Within ML-r²SCAN+U+rVV10 and HSE06, MnSAsO6 (P21212) is found to have a maximum longitudinal g coefficient of 22 mV m/N.